Machine-learning estimates, not calculations

| crystal | symmetry | case | theory | remark | ε(0/-3) − Ev [eV] |
|---|---|---|---|---|---|
| ZnGaInO₄ | P2/m, monoclinic | Ba_Zn–V_Ga center, an ordered alloy | ML-DFT-HSE06 | shallow levels aren't counted | 1.91 |